A fitted model's guesses for real and hypothetical materials (not simulated directly):

We ran ML-r2SCAN with HSE06 band edges on a Li-on-Zn substitution (LiZn) in orthorhombic strontium zincate [Pnma] (remark: further charges may be stable) and found that its (0/−) acceptor level above the valence band is 0.72 eV.